Cr4MnBeO8 (F-43m)
functional: ML-r2SCAN+U
formation energy: -2.4 eV per atom

Ba2Sb15O32 (R-3)
functional: ML-r2SCAN meta-GGA
formation energy: -1.6 eV per atom

SnInMg2 (P4/mmm)
functional: ML-r2SCAN meta-GGA
formation energy: -0.1 eV per atom

ordered Mg6Sn0.6Ge0.4Rh5 (Pmmm)
functional: ML-r2SCAN meta-GGA
formation energy: -0.5 eV per atom

Al2Ag3Mg (P4/mmm)
functional: ML-r2SCAN meta-GGA
formation energy: -0.1 eV per atom

ordered Al0.25Ga0.75BiO3 (C2/m)
functional: ML-r2SCAN meta-GGA
formation energy: -1.8 eV per atom

Ba3Zn2Ge4 (Immm)
functional: ML-r2SCAN meta-GGA
formation energy: -0.6 eV per atom

LiCdGaSnCl6 (R-3)
functional: ML-r2SCAN meta-GGA
formation energy: -1.3 eV per atom